Estimates for ideal, clean interfaces

We ran ML-estimated r2SCAN+rVV10 on the ditungsten carbide (111)–lanthanum(001) interface (remark: this method has passed no lab check, and failed one on pairs that react) and found that its ideal work of separation is 3.1 J/m^2. When the anatase-structured titanium dioxide (001)–iridium(001) interface is calculated with ML-estimated r2SCAN+rVV10 (remark: this method failed a lab check: a work of adhesion's change between two substrates), the ideal work of separation is 1.8 J/m^2. We ran ML-estimated r2SCAN+rVV10 on R-3m arsenic(0001) on a P63/mmc ruthenium(10-10) substrate and found that its ideal work of separation is 2.7 J/m^2. We ran ML-estimated r2SCAN+rVV10 on P6/mmm magnesium diboride (10-11) on a Cmce gallium(100) substrate and found that its ideal work of separation is 1.8 J/m^2.